Estimates, from a fitted model

For each compound: ML-estimated band gap [electron volts]; ML-estimated thermal conductivity [W/m·K]; ML-estimated incompressibility [GPa]; ML-estimated volume per atom [Å^3]
Cs$_3$Al$_3$Si$_7$Se$_{20}$ 2.93 0.71 20.2 28.6
Sr$_2$InTlS$_5$ 2.43 0.74 40.9 25.8
Ag0.7Cs0.3F 3.45 0.54 35.2 19.04
GaH$_9$C$_3$BiCl$_3$ 3.55 1.22 10.4 14.71
FeBi$_2$IO$_4$ 1.67 1.48 61 17.78
DyTa$_2$IO$_9$ 3.80 1.26 102 13.76
Dy$_2$SI$_2$O$_{11}$ 4.47 1.09 58 14.52
Sr2LaHO3 3.98 1.87 77 16.26
Sm$_3$GaS$_6$ 2.65 1.42 75 22.7
Ag$_4$P$_2$O$_7$ 3.17 1.07 72 13.36
K$_2$VAgF$_4$ 2.91 1.43 45.4 16.20
SrBiO$_5$V$_{0.1}$As$_{0.9}$ [P$\bar{1}$] 3.32 1.43 60 15.29
Sr(HS)$_2$ 4.33 3.91 20.8 20.2
AlFS$_4$Sb$_2$ 1.98 1.08 26.4 22.4
Ce5TlCl10O2 3.21 0.90 46.6 24.9
GeBi$_{3.8}$Sb$_{0.2}$Te$_7$ 0.21 0.81 36.6 32.1
SmO$_4$N 4.31 2.67 81 12.50
Bi$_3$Cu$_3$IS$_{10}$V$_3$ 0.70 0.71 52 20.8
Na$_{1.2}$K$_{0.8}$HgO$_2$ [I4/mmm] 2.91 2.25 37.5 18.08
LiNa$_2$In$_3$Se$_6$ 2.54 1.09 35.8 24.2
BaIn2Te4 1.52 0.75 21.6 37.3
Pb$_2$As$_2$S$_2$Se$_3$ [R$\bar{3}$m] 1.10 0.66 42.6 24.9
Zn0.06Hg0.94Te 0.14 1.12 43.5 33.3
Cs$_3$P$_{1.5}$Bi$_{0.5}$Cl$_9$ 2.69 0.393 11.7 31.4
Ag$_6$Be$_4$Ti$_6$O$_{19}$ 2.75 1.64 136 11.26
CaS$_{1.95}$Se$_{0.05}$ 2.63 2.77 60 21.7
Li$_3$Sr$_{0.22}$Ca$_{0.78}$MnN$_3$ 1.23 3.88 79 11.17
InBiS$_3$ 1.39 0.82 43.7 23.6
NaAs15 1.10 2.31 30.5 24.4
LiSc(SO3)2 5.76 2.80 39.3 13.49
Y$_{0.2}$La$_{0.8}$PS$_4$ [I4$_1$/acd] 3.30 1.48 43.5 23.8
NaGeAs 0.89 2.78 38.1 23.6